# Predictions of a model fitted to DFT for possibly hypothetical materials

[ML-DFT (r2SCAN)] Au, dilute Si solute: heat of solution from its element = 1.0 eV
[ML-DFT (r2SCAN)] a-ZrO2 covered by Zr3Ca (remark: a learned potential made the glass): unrelaxed work of separation = 3.5 J/m²
[ML-r2SCAN+rVV10] Pca21 ZrO2(100) on P-421m BaSe3(100) (remark: this method failed a lab check): work of separation = 0.7 J/m²
[ML-HSE06, on the structure from r2SCAN+U] LiCoP3O9 (space group P2_12_12_1): electronic permittivity = 2.6
[ML-r2SCAN+rVV10 with HSE06 band edges] RbF(100) on top of KSmS2(10-14) (remark: 4f levels left out): valence offset (film less substrate) = -4.3 eV
[ML-DFT (r2SCAN)] amorphous Ti73Fe27 (remark: a learned potential made the glass): density = 5.3 g/cm³
[ML-DFT (r2SCAN)] K3AuSn4 (space group Pmmn): shear modulus = 8 GPa
[ML-HSE06 with spin–orbit coupling] InxGa1−xSb (x = 0.5)/InAs1−xSbx (x = 0.125) heterostructure on GaSb(001) (remark: this method failed a lab check): hole barrier from the first layer into the second = 0.6 eV
[ML-r2SCAN+rVV10] BaCu3InS4 (space group Ama2): bulk modulus = 64 GPa
[ML-DFT (r2SCAN)] Hf6ZrTe5PdO21 (space group C2/c): shear modulus = 50 GPa
[ML-r2SCAN+rVV10] amorphous Lu2O3-doped ZrO2 (14.3 mol% Lu2O3) (remark: a learned potential made the glass): formation energy = -3.7 eV/atom
[ML-hybrid DFT (HSE06)] Ba2Mo3O8 (space group R3m): predicted band gap = 2.0 eV